Estimates for ideal, clean interfaces

Crystal  Functional  Remark  Work of separation [J/m2]
tetragonal MoO₂(101) covered by TiH₂(112)  surrogate r2SCAN+rVV10  -  2.35
Imm2 Cu2GeTe3(101) on P63mc PbI2(0001) [4H polytype]  surrogate r2SCAN+rVV10  this method failed a lab check: work of separation  0.22
HoS(100) covered by Hf₂Si(211)  surrogate r2SCAN+rVV10  -  1.73
YPO₄(110) covered by IrO₂(100)  surrogate r2SCAN+rVV10  this method failed a lab check: work of separation  1.28
WP₂(021) covered by SrHg(100)  surrogate r2SCAN+rVV10  -  2.43
Ba₂HfS₄(110) covered by Ca(111)  surrogate r2SCAN+rVV10  this method failed a lab check: work of separation  1.18
P63/mmc Ti2AlC(0001) on P-3m1 Ag2F(01-11)  surrogate r2SCAN+rVV10  -  4.13
BP(110) covered by NdGaO₃(001)  surrogate r2SCAN+rVV10  -  2.24
In(001) covered by RuB₂(001)  surrogate r2SCAN+rVV10  -  2.63
zinc-blende BN(100) covered by Cs₂S(100)  surrogate r2SCAN+rVV10  -  1.06
Rb₂Te(111) covered by V₆C₅(0001)  surrogate r2SCAN+rVV10  this method failed a lab check: work of separation  0.44
Ag(001) in contact with VC(110)  surrogate r2SCAN+rVV10  this method has passed no lab check, and failed one on pairs that react  2.47
P4/mmm CuAu(110) on P63/mmc WB2(0001)  surrogate r2SCAN+rVV10  -  4.23
Pm-3m HoMg(100) on P21/c La2Si2O7(011)  surrogate r2SCAN+rVV10  this method failed a lab check: work of separation  1.77
t-ZrO₂(100) covered by ZrSiS(001)  surrogate r2SCAN+rVV10  this method failed a lab check: work of separation  0.8
Fm-3m Co(110) on Pnma BaCu2Se2(001)  surrogate r2SCAN+rVV10  this method failed a lab check: work of separation  2.68
CaZrO₃(010) covered by hexagonal CuAlO₂(101̄0)  surrogate r2SCAN+rVV10  -  1.06
CuPd(110) in contact with Ti₅Si₃(101̄0)  surrogate r2SCAN+rVV10  this method has passed no lab check, and failed one on pairs that react  4.39
SrPd₂(110) covered by Li(110)  surrogate r2SCAN+rVV10  -  2.04
I-4 Ti3Ge(101) on Pm-3m ErMg(110)  surrogate r2SCAN+rVV10  -  2.55
TiO₂(101) (P4₂/mnm) covered by CuInSe₂(101)  surrogate r2SCAN+rVV10  -  0.42
NiSi(111) covered by Yb(100)  surrogate r2SCAN+rVV10  -  2.87
Fm-3m Ag(111) on Imm2 Cu2SnTe3(101)  surrogate r2SCAN+rVV10  -  1.11
GdSb(100) covered by LiPd(0001)  surrogate r2SCAN+rVV10  -  2.35